ML estimates

Be7MgS8 [C2, monoclinic] was studied in ML-r2SCAN, where its bulk modulus equals 90 GPa.